Estimated by a model fitted to DFT

Compound, Theory, Remark, Work of separation [J/m²]
AuSn(10-11) with a Pt₂Ge₃(100) overlayer, ML-predicted r2SCAN+rVV10, -, 2.1
tetragonal ZrO₂(101) with a Mo(100) overlayer, ML-predicted r2SCAN+rVV10, this method failed a lab check: work of separation, 2.4
VB₂(10-12) with a Cr₃C₂(001) overlayer, ML-predicted r2SCAN+rVV10, -, 5
ZnIn₂Se₄(100) with a ZrAl₃(001) overlayer, ML-predicted r2SCAN+rVV10, this method failed a lab check: work of separation, 1.1
Y₂Ge₂O₇(001) with an In(110) overlayer, ML-predicted r2SCAN+rVV10, this method failed a lab check: work of separation, 0.7
Ti-terminated 211 MAX-structured Ti₂SC(0001) covered by Co(0001), ML-predicted r2SCAN+rVV10, "this method has passed no lab check, and failed one on pairs that react", 4.7
Y-terminated aluminium diboride-structured YB₂(0001) covered by Cu(111), ML-predicted r2SCAN+rVV10, "this method has passed no lab check, and failed one on pairs that react", 3